Machine-learning estimates for real and hypothetical materials:

| crystal | space group | theory | hydrostatic piezoelectric strain coefficient (magnitude) [pC/N] |
|---|---|---|---|
| GdSiO$_{4}$ | No. 30 | ML-r2SCAN+U and HSE06 | 1.30 |
| Ca$_{2}$Co$_{3}$O$_{8}$ | No. 186 | ML-r2SCAN+U and HSE06 | 0.65 |
| ZrOSe | P213 | ML-r²SCAN | 0.17 |
| NaNbN$_{2}$ | No. 33 | ML-r²SCAN | 13.29 |
| CsTlCaBr$_{6}$ | No. 149 | ML-r2SCAN+rVV10 and r2SCAN | 0.54 |
| ZnSiAsSb | P1 | ML-r²SCAN | 0.82 |
| Na$_{4}$BeAlGe$_{4}$O$_{12}$Cl | No. 82 | ML-r²SCAN | 0.01 |
| Cu$_{2}$MnZrS$_{4}$ | No. 121 | ML-r²SCAN | 0.07 |
| Mg$_{2}$PO$_{5}$ | No. 33 | ML-PBEsol+U | 1.15 |
| NbPdIn | No. 216 | ML-r²SCAN | 0.07 |
| Ba3SrMg2Si4O14 | Cm | ML-r²SCAN | 0.33 |
| Ba2NiMnO6 | P312 | ML-r2SCAN+U and HSE06 | 1.36 |